ML estimates for possibly hypothetical materials (not first-principles results)

With ML-DFT-r2SCAN, we obtain for tetragonal Ti2RhPtCu2Si2 (space group P-4m2) (remark: probably metallic, and in good metals electrons carry most of the heat) a minimum lattice thermal conductivity κ_min of 0.9 W/(m·K).

Calculations on rhombohedral MgTa2S6 (space group R3c) with ML-r2SCAN+rVV10 yield a minimum lattice thermal conductivity κ_min of 0.56 W/(m·K).

Calculations on monoclinic NaSn (space group P21/c) with ML-r2SCAN+rVV10 yield a minimum lattice thermal conductivity κ_min of 0.37 W/(m·K).

With ML-DFT-r2SCAN, we obtain for rhombohedral Sr6SnNb4O18 (space group R-3m) a minimum lattice thermal conductivity κ_min of 1.4 W/(m·K).